Estimates from a network trained on simulations for known or invented materials (not calculations)

| formula | space group | case | theory | κ-weighted median phonon speed [km/s] |
|---|---|---|---|---|
| CuMg2V2O8 | P-1, #2 | at 300 K | ML-r²SCAN | 3.46 |
| ScRbS2 | R-3m, #166 | at 300 K | ML-r²SCAN | 2.61 |
| MgMn(BO3)2 | P41212 | at 300 K | ML-r2SCAN+U | 4.87 |
| TaOF3 (tantalum oxytrifluoride) | Cmcm, #63 | at 300 K | ML-r2SCAN+rVV10 | 3.29 |